These calculated values have been blurred a little, so none is exact

[approximate HSE06] GeO2 (P42/mnm), interstitial Ag carrying total charge +2, rutile, unpaired electrons: 1: energy barrier for diffusion (excluding formation) (along [0 0 1]) = 0.4 eV
[approximate r2SCAN] polar orthorhombic HfO2, Hf-site Sn with an adjacent Hf vacancy in the -4 charge state (remark: The r2SCAN search in the smaller supercell gave a path whose top lies 0.5 eV above this path's highest saddle in that same cell; The r2SCAN search in 96 sites also met a path whose top is at only about 2.2 eV): migration barrier (along [0 0 1]) = 2.54 eV